Estimates from a network trained on simulations for known or invented materials (not simulated directly):

## ScRu2Si (No. 123)
ML-r²SCAN results
interband ε2 (2 eV): 11.4

## Co2Al (No. 189)
ML-r²SCAN results
interband ε2 (2 eV): 19.9

## Ta7TlTe2 (No. 123)
ML-r2SCAN+rVV10 results
interband ε2 (2 eV): 19.6

## La3Ag2Ga (No. 65)
ML-r²SCAN results
interband ε2 (2 eV): 17.1

## EuNi12B6 (No. 166)
ML-r²SCAN results
interband ε2 (2 eV): 17.6

## LaNbGeFe (No. 129)
ML-r²SCAN results
interband ε2 (2 eV): 20.4

## LaYIr4 (No. 216)
ML-r²SCAN results
interband ε2 (2 eV): 35.0

## La4YGeN2 (No. 10)
ML-r2SCAN+rVV10 results
interband ε2 (2 eV): 11.2

## ZrRuIn (No. 12)
ML-r²SCAN results
interband ε2 (2 eV): 20.8

## Ag3Cu4S4 (Pbam)
ML-r²SCAN results
interband ε2 (2 eV): 3.23

## Tl4Cr2Pd2Se7 (No. 25)
ML-r²SCAN results
interband ε2 (2 eV): 9.1

## Zr5Pb2C3 (No. 166)
ML-r²SCAN results
interband ε2 (2 eV): 17.9